# Surrogate-model predictions for possibly hypothetical materials

single-layer bismuth selenide/niobium carbide (100)
functional: ML-r2SCAN+rVV10
rigid work of separation: 0.66 J m⁻²

La4HfTiNb2O6N6 [P1]
functional: ML-r2SCAN
E_f: -2.58 eV per atom